{"formula": "cubic CeZn", "sg": "Pm-3m", "xc": "ML-r²SCAN", "electronic DOS at the Fermi energy [per eV per atom]": 1.29}
{"formula": "tetragonal Ag5Cu4Zn", "sg": "P4/mmm", "xc": "ML-r²SCAN", "electronic DOS at the Fermi energy [per eV per atom]": 0.267}
{"formula": "monoclinic Ti8PdCu2", "sg": "C2/m", "xc": "ML-r²SCAN", "electronic DOS at the Fermi energy [per eV per atom]": 0.671}
{"formula": "orthorhombic Y5CoBi2", "sg": "Pnma", "xc": "ML-r2SCAN+rVV10", "electronic DOS at the Fermi energy [per eV per atom]": 0.447}
{"formula": "orthorhombic Y2InPdPt", "sg": "Pmm2", "xc": "ML-r²SCAN", "electronic DOS at the Fermi energy [per eV per atom]": 0.560}
{"formula": "trigonal Sr2BaIn6", "sg": "P-3m1", "xc": "ML-r²SCAN", "electronic DOS at the Fermi energy [per eV per atom]": 0.477}
{"formula": "monoclinic PtS2Au8", "sg": "C2/m", "xc": "ML-r²SCAN", "electronic DOS at the Fermi energy [per eV per atom]": 0.306}
{"formula": "monoclinic TaNb6Sn2O20", "sg": "P2/c", "xc": "ML-r2SCAN+rVV10", "electronic DOS at the Fermi energy [per eV per atom]": 0.110}
{"formula": "monoclinic Pd3Al4", "sg": "C2/m", "xc": "ML-r²SCAN", "electronic DOS at the Fermi energy [per eV per atom]": 0.264}
{"formula": "YCd3", "sg": "Cmcm", "xc": "ML-r²SCAN", "electronic DOS at the Fermi energy [per eV per atom]": 0.451}
{"formula": "trigonal Y2Sc2C", "sg": "P-3m1", "xc": "ML-r²SCAN", "electronic DOS at the Fermi energy [per eV per atom]": 0.561}
{"formula": "monoclinic Y4MnTe", "sg": "C2/c", "xc": "ML-r²SCAN", "electronic DOS at the Fermi energy [per eV per atom]": 0.610}
{"formula": "monoclinic Ho2Ta2N3", "sg": "C2/m", "xc": "ML-r²SCAN", "electronic DOS at the Fermi energy [per eV per atom]": 0.271}
{"formula": "trigonal Ba2MoIr", "sg": "P-3", "xc": "ML-r2SCAN+rVV10", "electronic DOS at the Fermi energy [per eV per atom]": 0.79}
{"formula": "monoclinic Hf6Ta14Ti7N19", "sg": "P2/m", "xc": "ML-r²SCAN", "electronic DOS at the Fermi energy [per eV per atom]": 0.360}
{"formula": "tetragonal Sc2MgAg2Au2In", "sg": "P-4m2", "xc": "ML-r²SCAN", "electronic DOS at the Fermi energy [per eV per atom]": 0.474}
{"formula": "cubic Nb3FeAl2C", "sg": "Fd-3m", "xc": "ML-r²SCAN", "electronic DOS at the Fermi energy [per eV per atom]": 0.324}
{"formula": "monoclinic ScLi2Ge2", "sg": "P21/m", "xc": "ML-r²SCAN", "electronic DOS at the Fermi energy [per eV per atom]": 0.262}
{"formula": "orthorhombic Np2TaZn6Ni3Pt9", "sg": "Cmcm", "xc": "ML-r²SCAN", "electronic DOS at the Fermi energy [per eV per atom]": 0.417}
{"formula": "V3Fe8Ni12B6", "sg": "Fm-3m", "xc": "ML-r²SCAN", "electronic DOS at the Fermi energy [per eV per atom]": 0.73}
{"formula": "Pd4Si4Au3", "sg": "Immm", "xc": "ML-r²SCAN", "electronic DOS at the Fermi energy [per eV per atom]": 0.287}
{"formula": "trigonal Pd2InSe3", "sg": "P-3m1", "xc": "ML-r2SCAN+rVV10", "electronic DOS at the Fermi energy [per eV per atom]": 0.345}
{"formula": "tetragonal Hf8Sc2Ir5Pt5", "sg": "P4/mmm", "xc": "ML-r²SCAN", "electronic DOS at the Fermi energy [per eV per atom]": 0.530}
{"formula": "monoclinic Y4InTe2Se", "sg": "P2/m", "xc": "ML-r2SCAN+rVV10", "electronic DOS at the Fermi energy [per eV per atom]": 0.392}
{"formula": "tetragonal Y2MgIn8", "sg": "P4/mmm", "xc": "ML-r²SCAN", "electronic DOS at the Fermi energy [per eV per atom]": 0.427}
{"formula": "tetragonal Ca2NNi", "sg": "P4mm", "xc": "ML-r²SCAN", "electronic DOS at the Fermi energy [per eV per atom]": 0.434}
{"formula": "MgPt6Sc", "sg": "P4/mmm", "xc": "ML-r²SCAN", "electronic DOS at the Fermi energy [per eV per atom]": 0.80}
{"formula": "monoclinic FeGa2", "sg": "C2/m", "xc": "ML-r²SCAN", "electronic DOS at the Fermi energy [per eV per atom]": 0.320}
{"formula": "tetragonal La24Bi8IrRu3", "sg": "I-4", "xc": "ML-r2SCAN+rVV10", "electronic DOS at the Fermi energy [per eV per atom]": 0.91}
{"formula": "orthorhombic Sr2Cu5Mg4", "sg": "Fmmm", "xc": "ML-r²SCAN", "electronic DOS at the Fermi energy [per eV per atom]": 0.452}
{"formula": "tetragonal Sr2Ga3Al5", "sg": "P-4m2", "xc": "ML-r²SCAN", "electronic DOS at the Fermi energy [per eV per atom]": 0.214}
{"formula": "SeCu6Ag2", "sg": "C2/m", "xc": "ML-r²SCAN", "electronic DOS at the Fermi energy [per eV per atom]": 0.237}